Hf₀.₉₄Al₀.₀₆O₁.₆₀₉N₀.₂₄ glass was studied in ML-r²SCAN (remark: a learned potential made the glass), where its static relative permittivity equals 20.3.
Ag₂₅Si₁₇Te₃₇S₂₁ glass (at.%) was studied in ML-r²SCAN (remark: a learned potential made the glass), where its static relative permittivity equals 19.1.
amorphous Ir61Ta39 oxynitride with 50% N was studied in ML-r²SCAN (remark: a learned potential made the glass), where its static relative permittivity equals 22.9.
Within ML-r²SCAN, amorphous La37Mg24Zr23Hf16 oxide (remark: a learned potential made the glass) is found to have a static relative permittivity of 21.7.
amorphous Cu49B31Ca20 oxynitride with 29% N was studied in ML-r²SCAN (remark: a learned potential made the glass), where its static relative permittivity equals 11.1.
amorphous Ta60Ga40 oxide was studied in ML-r²SCAN (remark: a learned potential made the glass), where its static relative permittivity equals 14.1.
Within ML-r²SCAN, (ZrO₂)₀.₈₀₄(Nb₂O₅)₀.₁₁₇(MgO)₀.₀₇₈ glass (remark: a learned potential made the glass) is found to have a static relative permittivity of 23.6.
amorphous Mo58Si27Ga15 oxide was studied in ML-r²SCAN (remark: a learned potential made the glass), where its static relative permittivity equals 8.2.
Within ML-r²SCAN, amorphous As31S69 (remark: a learned potential made the glass) is found to have a static relative permittivity of 7.6.
Within ML-r²SCAN, H₅₇C₁₇Si₁₄N₁₂ glass (1.943 g/cc) (remark: a learned potential made the glass) is found to have a static relative permittivity of 4.98.
Within ML-r²SCAN, amorphous Al51Mo27Ta12Ti10 oxide (remark: a learned potential made the glass) is found to have a static relative permittivity of 12.0.
amorphous Zr68Si18Bi7Ta7 oxynitride with 32% N was studied in ML-r²SCAN (remark: a learned potential made the glass), where its static relative permittivity equals 23.3.
Within ML-r²SCAN, Al₂Se₆S₉₂ glass (at.%) (remark: a learned potential made the glass) is found to have a static relative permittivity of 4.74.
amorphous Cu83Hf10Ti7 oxide was studied in ML-r²SCAN (remark: a learned potential made the glass), where its static relative permittivity equals 15.7.
Within ML-r²SCAN, Al₀.₈₉Si₀.₁₁O₁.₂₀₉N₀.₂₃ glass (remark: a learned potential made the glass) is found to have a static relative permittivity of 8.5.
Within ML-r²SCAN, Al₀.₆₇Ca₀.₁₇Si₀.₁₆O₁.₁₂₅N₀.₂₄₇ glass (remark: a learned potential made the glass) is found to have a static relative permittivity of 9.1.
Hf₀.₈₁Zr₀.₁₉O₀.₈N₀.₈ glass was studied in ML-r²SCAN (remark: a learned potential made the glass), where its static relative permittivity equals 26.2.
(Al₂O₃)₀.₅₂₈(ZrO₂)₀.₄(Ga₂O₃)₀.₀₇₂ glass was studied in ML-r²SCAN (remark: a learned potential made the glass), where its static relative permittivity equals 12.3.
Si₀.₇₄B₀.₂Zr₀.₀₆O₀.₆₇₁N₀.₈₂ glass was studied in ML-r²SCAN (remark: a learned potential made the glass), where its static relative permittivity equals 6.75.
amorphous Ge74Zr26 oxide was studied in ML-r²SCAN (remark: a learned potential made the glass), where its static relative permittivity equals 9.1.
Within ML-r²SCAN, amorphous Ti43Te40Mo17 oxide (remark: a learned potential made the glass) is found to have a static relative permittivity of 23.9.
amorphous Ga49Zn36Si15 oxide was studied in ML-r²SCAN (remark: a learned potential made the glass), where its static relative permittivity equals 10.4.
(SiO₂)₀.₄₄₃(GeO₂)₀.₄₂(Y₂O₃)₀.₁₃₆ glass was studied in ML-r²SCAN (remark: a learned potential made the glass), where its static relative permittivity equals 8.0.
amorphous Si41Sn41W9As9 oxide was studied in ML-r²SCAN (remark: a learned potential made the glass), where its static relative permittivity equals 8.1.